Estimated by a model fitted to DFT

ML-HSE06 predicts that C on O's site next to Mg on Al's site in θ-Al2O3 (remark: shallow levels aren't counted) has a transition level above valence band (0/-1) of 3.1 eV. estimated r2SCAN gives Ge atom at an interstitial site in charge state 0 in Sc2O3 (Ia-3) (bixbyite) an energy barrier for diffusion (excluding formation) of 1.06 eV. ML-HSE06 predicts that S substituting O and migrating via a O vacancy in the 0 charge state in wurtzite BeO has an energy barrier for diffusion (excluding formation) of 5.21 eV. ML-estimated HSE06 predicts that substitutional B on the Ga sublattice next to a Li_Ga substitution in zinc-blende GaAs (remark: shallow levels aren't counted) has a -1/-2 charge-state transition energy above the VBM of 0.36 eV. surrogate HSE06 predicts that P on Al's site next to interstitial H in zinc-blende AlAs has a binding energy (positive if they attract) (P_Al(+2) + H_i(-1) → P_Al–H_i(+1)) of 1.56 eV. ML-HSE06 predicts that Y at a site normally held by Al in the first coordination shell of a single Mo atom replacing Al in wurtzite AlN (remark: shallow levels aren't counted) has a transition level above valence band (+2/+1) of 1.93 eV. ML-estimated r2SCAN gives S(i), q = +2 in rhombohedral LaAlO3 an energy barrier for diffusion (excluding formation) of 1.45 eV. surrogate HSE06 predicts that the first-neighbour pair formed by Sn at a site normally held by Si and substitutional Pd on the Si site in zinc-blende SiGe (an ordered alloy) has a pair binding energy (Pd_Si(-1) + Sn_Si(0) → Pd_Si–Sn_Si(-1)) of 0.04 eV. surrogate r2SCAN gives S interstitial, q = 0 in SnO2 (rutile) a migration barrier of 0.71 eV. surrogate HSE06 predicts that the nearest-neighbour pair of one Fe atom in place of a host Ga atom and W at a site normally held by Ga in wurtzite GaN (P63mc) has a binding energy (positive if they attract) (Fe_Ga(0) + W_Ga(+3) → Fe_Ga–W_Ga(+3)) of -0.05 eV. ML-r2SCAN gives Al(Zr) diffusing via V(Zr) with charge -5 in tetragonal ZrO2 a migration energy of 2.63 eV. ML-HSE06 predicts that substitutional F on the O sublattice beside Ba replacing an Y atom in cubic Y2O3 has a E_B (neutral) of 4.89 eV.